Output of a DFT surrogate for materials that may not exist (not simulated directly):

| formula | method | remark | Young's modulus [GPa] |
|---|---|---|---|
| melt-quenched amorphous Si–Ca–Al–O (20.8 at.% Si, 13.9 at.% Ca, 3.9 at.% Al and 61.4 at.% O) | ML-r²SCAN+rVV10 | a learned potential made the glass | 73 |